Properties predicted by machine learning for materials that may not exist (not calculations):

With ML-r²SCAN, we obtain for Li3RhY2Se6 (Pc) an effective mass of electrons of 1.0 m0.
Calculations on orthorhombic Mo1 N1 Na5 O4 (Cmc21, No. 36) with ML-r²SCAN yield an effective mass of electrons of 4 m0.
With ML-r²SCAN+U, we obtain for monoclinic Cr1 Mg1 O6 Y2 (P21/c, No. 14) an effective mass of electrons of 8 m0.
With ML-r²SCAN, we obtain for orthorhombic Be7 H20 Mg3 (Imm2, No. 44) an effective mass of electrons of 0.8 m0.